These calculated values have been blurred a little, so none is exact

crystal	case	method	binding energy (positive if they attract) (In_Hf(-1) + Ta_Hf(-1) → In_Hf–Ta_Hf(-2)) [eV]
baddeleyite-type HfO2	Ta_Hf-In_Hf complex	approximate HSE06 hybrid DFT	0.08